Learned estimates of DFT results for possibly hypothetical materials

LaSc2Cu9 (R-3m, no. 166) was studied in ML-r²SCAN, where its imaginary part of the interband dielectric function at 0.5 eV equals 128.